{"compound": "monoclinic tantalum pentoxide (111) with a cubic LaPd3(100) overlayer", "method": "ML-r²SCAN+rVV10", "remark": "this method failed a lab check", "work per unit area to separate the interface into two free surfaces [J m⁻²]": 1.6}
{"compound": "KRh2S3", "space_group": "R-3m", "system": "bromine on the sulfur site (Br(S))", "method": "ML-DFT-HSE06", "remark": "further charges may be stable", "ε(-/0) − Ev [eV]": 1.7}
{"compound": "K3YSb2Se6", "space_group": "C2/m", "method": "ML-r²SCAN+rVV10", "ΔHf [eV per atom]": -1.2}
{"compound": "Ti7MnC7H (110) surface", "space_group": "F-43m", "method": "ML-RPBE", "DFT (RPBE) adsorption energy for N* [eV]": -1.5}
{"compound": "P63/mmc Cd(0001) on F-43m InAs(110)", "method": "ML-r²SCAN+rVV10 with HSE06 band edges", "remark": "this method failed a lab check", "electron injection barrier [eV]": -0.3}
{"compound": "amorphous S33Se25Ge23Si13As6", "method": "ML-r²SCAN+D3", "remark": "a learned potential made the glass", "formation energy per atom (ΔEf) [eV per atom]": -0.3}
{"compound": "La4Sn3O12", "space_group": "P2221", "method": "ML-DFT-r2SCAN", "incompressibility [GPa]": 137}
{"compound": "SrTeTaIr2", "space_group": "I-4m2", "method": "ML-DFT-r2SCAN", "shear elastic modulus [GPa]": 41}
{"compound": "NiMo2O4", "space_group": "Pnnm", "method": "ML-r²SCAN, quasi-harmonic to first order", "direction-averaged linear expansion coefficient αL(300 K) computed with the r2SCAN functional [ppm/K]": 6}
{"compound": "Ta2Te5", "space_group": "Pnma", "method": "ML-r²SCAN+rVV10", "incompressibility [GPa]": 33}
{"compound": "GeSCl2", "space_group": "Pnna", "method": "ML-DFT-r2SCAN", "predicted bandgap [eV]": 3.4}
{"compound": "Ca3PrAg4", "space_group": "P4/mmm", "method": "ML-DFT-r2SCAN", "incompressibility [GPa]": 44}